# A fitted model's guesses for possibly hypothetical materials (not calculations)

ML-r²SCAN+rVV10 run on CsYSiS4(013) slab (#26), from the bulk band edges finished: IP = 5.90 eV
ML-r2SCAN run on Sn4SeS4 (#87) finished: intraband plasma frequency = 3.29 eV